Machine-learning estimates, not calculations

| formula | symmetry | case | method | migration barrier [eV] |
|---|---|---|---|---|
| 4H-SiC | - | Ni_i migration, q=+2 | estimated r2SCAN | 2.27 |
| ZnTe | - | Fe–vacancy pair moving on the Zn sublattice, q=-3 | surrogate r2SCAN | 1.2 |
| ZnS | F-43m | La migration by the vacancy mechanism, zinc-blende, on Zn's site, paired with a vacancy of Zn, charge -1 | ML-r2SCAN | 1.79 |
| polar orthorhombic HfO2 | - | Cu_i migration, q=0 | ML-estimated r2SCAN | 1.18 |
| monoclinic ZrO2 | - | C_i migration, q=0 | ML-estimated r2SCAN | 2.18 |
| GaP | - | N_i migration, q=-2 | surrogate r2SCAN | 1.4 |
| TiO2 | I41/amd | Ca migration by the vacancy mechanism, anatase, on Ti's site, paired with a vacancy of Ti, charge -6 | surrogate HSE06 | 2.15 |
| corundum Al2O3 | - | W–vacancy pair moving on the Al sublattice, q=0 | ML-estimated HSE06 | 2.9 |
| bulk 2H-WSe2 | - | Hf_i migration, q=+1 | ML-predicted r2SCAN | 1.87 |
| ZnSe | - | Fe–vacancy pair moving on the Zn sublattice, q=-3 | ML-r2SCAN | 1.3 |
| bixbyite In2O3 | - | As–vacancy pair moving on the O sublattice, q=-1 | estimated r2SCAN | 2.89 |
| CdTe | - | Pt_i migration, q=0 | ML-HSE06 | 0.66 |
| GaSb | - | Si–vacancy pair moving on the Ga sublattice, q=0 | ML-predicted r2SCAN | 1.64 |
| Cu2O | Pn-3m | Cr migration by the interstitial mechanism, cuprite, charge +3 | ML-r2SCAN | 0.88 |
| GaAs | - | Hf_i migration, q=+2 | ML-predicted HSE06 | 1.93 |
| hexagonal La2O3 | - | Ta_i migration, q=+3 | surrogate r2SCAN | 1.76 |